Machine-learning estimates, not calculations

tetragonal Sr4As2O(001) on rhombohedral NaYS2(10-14)
functional: ML-predicted r2SCAN+rVV10
work of separation: 0.65 J/m²

P42/mnm V8N(110) on P63/mmc MnSb(10-10)
functional: ML-predicted r2SCAN+rVV10
work of separation: 2.97 J/m²

trigonal NiTe2(0001) on face-centered cubic Pt(100)
functional: ML-predicted r2SCAN+rVV10
work of separation: 2.51 J/m²

Fd-3m TiW(111) [bcc (111)] on Pnma BaSi2O5(100)
functional: ML-predicted r2SCAN+rVV10
remark: this method failed a lab check: work of separation
work of separation: 1.31 J/m²